All results below come from a machine-learned surrogate that estimates what the named method would give; none is a calculation or measurement. Some random noise has been added.

For reference, the estimated r2SCAN+rVV10 work of separation for a film of ruthenium(0001) on palladium silicide (11-21) with boron at a coverage of 0.88 ML at the interface (remark: this method has passed no lab check, and failed one on pairs that react) is about 3.3 J m⁻².
This section concerns substitutional selenium on the Ge site at the boundary between germanium(001) and a film of amorphous Ho0.7Si0.3O1.41N0.16 (remark: an idealized interface; a learned potential made the glass), whose segregation energy (minimum dopant energy over interface sites minus its energy within the semiconductor) in estimated DFT (r2SCAN) is -1.39 eV.
In this work, the segregation energy (minimum dopant energy over interface sites minus its energy within the semiconductor) for the La3Se4/germanium(001) interface with an extra scandium atom between lattice sites (remark: an idealized interface) at the estimated DFT (r2SCAN) level is about -2.1 eV.
We report the estimated r2SCAN+rVV10 work of separation after relaxation for molybdenum(110) bonded to Mo-terminated strontium molybdate(IV) (001) with carbon impurities at 4.8e14 cm⁻² in between (remark: this method has passed no lab check, and failed one on pairs that react) as about 2.2 J m⁻².
With exchange and correlation described by estimated DFT (r2SCAN), the interfacial segregation energy for chlorine at an interstitial site at the SiGe(110) face beneath a layer of pentavanadium trisilicide (remark: an idealized interface) is -2.9 eV.
For the CuPd(110)/PdCoO2(01-12) junction incorporating a sheet density of 1.4e15 zirconium atoms per cm² (remark: this method has passed no lab check, and failed one on pairs that react), we find the estimated r2SCAN+rVV10 relaxed separation work (lower of the values for leaving the impurity on the film or on the substrate) to be 2.0 J m⁻².
With exchange and correlation described by estimated hybrid DFT (HSE06), the binding energy (neutral pair from neutral constituents, positive = bound) for the P(Hf)–Cr(Zr) center in hafnium zirconate (No. 7, ordered mixed crystal) is 4.4 eV.
Estimated DFT (r2SCAN) puts the segregation energy per dopant atom for the titanium interstitial where amorphous Al0.6Hf0.4O1.7 meets SiGe(001) (remark: an idealized interface; a learned potential made the glass) at -1.9 eV.
Entry for Te_O–Zrᵢ in C-type O₃Y₂: estimated hybrid DFT (HSE06) binding energy Eb (neutral pair from neutral constituents, positive if bound) = 0.8 eV.
